amorphous Si0.78Y0.22OxNy (N/(N+O) = 0.34); ML-hybrid DFT (HSE06) (remark: a learned potential made the glass); estimated electronic gap counting tail states: 4.56 eV
(10-12)-oriented SrMg2Sb2 surface in P-3m1, trigonal; ML-DFT (r2SCAN); surface energy γ: 0.58 J m-2
(010)-oriented Ca2RhCu2 surface in Cmcm, orthorhombic; ML-DFT (r2SCAN); workfunction: 2.47 eV
PtIr2 in P-3m1, trigonal; ML-DFT (r2SCAN); formation enthalpy: 0.05 eV per atom
LiSr3Mg2Tl3As6 in Cm, monoclinic, neutral Sr vacancy, μ_Sr at the Sr-rich limit; ML-DFT (r2SCAN); defect formation enthalpy ΔHf: 4.36 eV
crystalline Ir3Cu on an a-Al2O3 substrate, with 2 interfacial O atoms per nm²; ML-DFT (r2SCAN) (remark: a learned potential made the glass; this method failed a lab check); effective work function: 5.49 eV
amorphous As21Sb13Si25Te41; ML-r2SCAN+D3 (remark: a learned potential made the glass); E_form: 0.04 eV per atom
amorphous Ga52Sb11Te37; ML-r2SCAN+rVV10 (remark: a learned potential made the glass); volumetric mass density: 5.52 g/cm^3
Ba3In2WO9 in P-3m1, trigonal; ML-DFT (r2SCAN); electron effective mass m*: 2.72 mₑ
SnO2 in Pbcn, orthorhombic, Cl on the O site; ML-r2SCAN with HSE06 band edges (remark: further charges may be stable); (+/0) charge transition level above the VBM: 3.11 eV
Sr2InGeSe5 in Cmc2_1, orthorhombic; ML-hybrid DFT (HSE06); estimated band gap: 0.00 eV
NaCa4Mg2LaS8 in C2/m, monoclinic; ML-DFT (r2SCAN); electronic contribution to the dielectric constant from r2SCAN: 4.81